Surrogate-model predictions

{"compound": "diamond cubic Si", "space_group": "Fd-3m", "system": "nearest-neighbor pair of a Si interstitial and P on the Si site", "method": "surrogate HSE06", "remark": "shallow levels aren't counted", "thermodynamic +3/+1 level above the valence band [eV]": 0.03}
{"compound": "hexagonal BN", "system": "Al_B-W_B pair", "method": "ML-predicted HSE06", "binding energy of the pair in charge state 0 [eV]": 0.66}
{"compound": "bixbyite In2O3", "system": "diffusing W interstitials carrying total charge +6", "method": "ML-estimated r2SCAN", "kinetic barrier to long-range diffusion [eV]": 1.79}
{"compound": "4H-SiC", "system": "interstitial Cu as a nearest neighbour of a single B atom replacing C", "method": "ML-HSE06", "remark": "shallow levels aren't counted", "transition level above valence band (+1/0) [eV]": 0.26}
{"compound": "monoclinic Ga2O3", "system": "Si_Ga-W_Ga complex", "method": "surrogate HSE06", "remark": "shallow levels aren't counted", "E(+4/+3) − E_VBM [eV]": 1.56}
{"compound": "2H-AlN", "system": "Ca on the Al sublattice as a nearest neighbour of one Nb atom in place of a host Al atom", "method": "ML-estimated HSE06", "remark": "shallow levels aren't counted", "transition level above valence band (+1/0) [eV]": 3.54}
{"compound": "bulk 2H-WS2", "system": "1NN complex of a vacancy left by a missing S atom with substitutional Ca on the W site", "method": "estimated HSE06", "defect-pair binding energy for Ca_W(-2) + v_S(0) → Ca_W–v_S(-2) [eV]": 0.54}
{"compound": "C", "space_group": "Fd-3m", "system": "migration of interstitial oxygen, diamond-cubic, charge -2", "method": "estimated r2SCAN", "migration energy [eV]": 2.82}
{"compound": "Si2N2O", "space_group": "Cmc21", "system": "C_Si-La_Si pair", "method": "estimated HSE06", "pair binding energy for a Fermi level at mid-gap [eV]": 0.99}
{"compound": "wurtzite GaN", "space_group": "P63mc", "system": "In at a site normally held by Ga next to a vacancy on the Ga sublattice", "method": "ML-predicted HSE06", "binding energy with pair and constituents neutral [eV]": 0.11}
{"compound": "monoclinic ZrO2", "space_group": "P21/c", "system": "Ba_Zr-Na_Zr pair", "method": "estimated HSE06", "remark": "shallow levels aren't counted", "thermodynamic charge transition level (0/-1) from the valence band [eV]": 0.84}
{"compound": "HfZrO4", "space_group": "Pc", "system": "Ga occupying one Zr site paired with Be on the Hf sublattice at nearest-neighbour distance, an ordered alloy", "method": "surrogate HSE06", "energy released by the reaction Be_Hf(-2) + Ga_Zr(-1) → Be_Hf–Ga_Zr(-3) [eV]": 0.05}
{"compound": "alpha-quartz O2Si", "system": "complex of Mg substituting for Si and an interstitial vanadium atom", "method": "surrogate HSE06", "remark": "shallow levels aren't counted", "(2+/+) double donor level above the valence band [eV]": 0.7}
{"compound": "monoclinic HfO2", "system": "complex of a Nb atom occupying a Hf site and W substituting for Hf", "method": "ML-estimated HSE06", "remark": "shallow levels aren't counted", "0/-1 charge-state transition energy above the VBM [eV]": 4.49}
{"compound": "MgO", "space_group": "Fm-3m", "system": "+1 state of vacancy-mediated Br_O (V_O partner), rock-salt", "method": "ML-estimated r2SCAN", "activation energy for migration [eV]": 4.61}
{"compound": "α-quartz GeO2", "system": "1NN complex of the Si-on-Ge substitution with the K_i defect", "method": "estimated HSE06", "remark": "shallow levels aren't counted", "ε(+1/-1) above the valence band maximum [eV]": 4.69}
{"compound": "cubic BAs", "space_group": "F-43m", "system": "Ba replacing a B atom paired with Cl substituting for As", "method": "surrogate HSE06", "neutral-state association energy [eV]": 2.19}
{"compound": "C-type Y2O3", "system": "nearest-neighbor pair of zirconium replacing an yttrium atom and a Zn_Y substitution", "method": "surrogate HSE06", "remark": "shallow levels aren't counted", "+2/+1 thermodynamic level below the CBM [eV]": 5.03}
{"compound": "Al2O3", "space_group": "C2/m", "system": "-2 state of Ta on the Al site paired with a Al vacancy, θ-phase", "method": "estimated HSE06", "migration enthalpy [eV]": 2.7}
{"compound": "ZnTe", "system": "substitutional Ge on the Zn sublattice diffusing with a Zn vacancy [0], zinc-blende", "method": "ML-predicted HSE06", "migration barrier [eV]": 1.79}
{"compound": "SnO2", "space_group": "P42/mnm", "system": "N in interstitial configuration in charge state -1, rutile", "method": "ML-HSE06", "migration barrier [eV]": 1.69}
{"compound": "bulk 2H-WSe2", "system": "first-neighbour pair formed by substitutional Sb on the W site and N occupying one Se site", "method": "ML-HSE06", "remark": "shallow levels aren't counted", "-1/-2 charge-state transition energy above the VBM [eV]": 0.83}
{"compound": "zinc-blende CdTe", "system": "Mn_i defect paired with the V_Te defect at nearest-neighbour distance", "method": "ML-HSE06", "remark": "shallow levels aren't counted", "transition level above valence band (+2/+1) [eV]": 0.67}
{"compound": "bulk 2H-MoS2", "system": "Li at a Mo site beside a C_Mo substitution", "method": "ML-predicted HSE06", "binding energy (positive if they attract) (C_Mo(-1) + Li_Mo(-1) → C_Mo–Li_Mo(-2)) [eV]": 1.08}
{"compound": "TiN", "space_group": "Fm-3m", "system": "vacancy-mediated Re_N (V_N partner), rock-salt", "method": "ML-estimated r2SCAN", "migration energy [eV]": 3.74}
{"compound": "cubic GaAs", "system": "Nb on the Ga sublattice in the first coordination shell of Si on the As sublattice", "method": "ML-estimated HSE06", "remark": "shallow levels aren't counted", "thermodynamic +1/0 level above the valence band [eV]": 0.8}
{"compound": "hexagonal La2O3", "space_group": "P-3m1", "system": "C at a La site paired with a W atom occupying a La site", "method": "ML-estimated HSE06", "remark": "shallow levels aren't counted", "transition level above valence band (+5/+4) [eV]": 0.09}
{"compound": "beta-Si3N4", "system": "Ga at a site normally held by Si with P substituting for Si as its nearest neighbour", "method": "ML-HSE06", "remark": "shallow levels aren't counted", "(-2/-4) level measured from the valence band maximum [eV]": 5.55}
{"compound": "cuprite Cu2O", "system": "-2 state of S on interstitial sites", "method": "estimated HSE06", "hopping barrier for long-range diffusion [eV]": 0.42}
{"compound": "cubic Sc2O3", "system": "Re on Sc's site next to a vacancy of Sc", "method": "ML-HSE06", "remark": "shallow levels aren't counted", "transition level below conduction band (-2/-3) [eV]": 0.7}
{"compound": "wurtzite ZnO", "space_group": "P63mc", "system": "Re occupying one Zn site and Cu at a site normally held by Zn on neighbouring sites", "method": "estimated HSE06", "remark": "shallow levels aren't counted", "transition level above valence band (+1/0) [eV]": 2.33}